Rough figures, taken from calculations and perturbed at random

formula	symmetry	case	functional	remark	result
diamond-cubic Si	-	diffusion of interstitial beryllium, q = +2	approximate HSE06	The lowest form's or the saddle's largest moves, in the smaller cell and then in HSE06, add up to over 0.8 Å, so HSE06's value is less sure	3D migration barrier 0.04 eV
InGaZnO₄	P2/m	fluorine–lithium defect pair (Fᵢ–Li_{Zn}), ordered arrangement of the alloy atoms	approximate HSE06	Li_Zn–F_i(0) can rearrange into a lower defect; Li_Zn–F_i can rearrange into a lower defect	(0/-) thermodynamic transition level below the conduction band edge 1.72 eV